Estimates, from a fitted model

# ML-estimated lattice thermal conductivity [W m⁻¹ K⁻¹]; ML-estimated formation enthalpy [eV/atom]
CuScSe2 1.78 -1.27
CsCd4P3 1.00 -0.30
Zn2MgAs2 1.67 -0.46
RhSn2Tm (Immm) 2.79 -0.77
Te3SbSn0.02Ge0.98 0.63 -0.14
Na2Sr3Zn2InSb5 0.77 -0.69
GaRu2Ti 11.4 -0.66
Rb2Ru3S6 3.55 -0.76
YPdCd0.99Al0.01 2.19 -0.69
CaCu2Te2 1.17 -0.76
As2ClOs 6.1 -0.42
Ca0.78Cd2.22P2 2.42 -0.60
Ga0.2Cu0.01Bi1.8Te2Se 0.55 -0.26
As2GeMg3Sb2Sr 1.69 -0.62
CuIn0.85Al0.15Te2 3.69 -0.35
HgLi2SnTe4 0.77 -0.53
Bi6Ni3PdPt9Zr 0.92 -0.30
Al2OsTe 4.60 -0.39
Cs3Se3Sn 0.427 -1.20
Ca2.9Lu1.1Bi3 1.61 -0.98
Cu0.9Ag0.1InTe2 3.02 -0.32
MnSb2Te 1.26 -0.26
Ca5Ga2Sb6 1.20 -0.85
Ta0.81Co0.3Cs0.7Sb 1.38 -0.31
TiTeS 3.72 -1.13
Ba3Eu13Te21Se 0.91 -1.71
CsSmTe2 1.33 -1.62
Cr6Te2Y 5.6 -0.27
SiBiSe3 1.28 -0.44
Eu2CdSb2 0.55 -0.97
As2Pt0.99Rh0.01 19.0 -0.61
ISb2Te (C2/m) 0.75 -0.16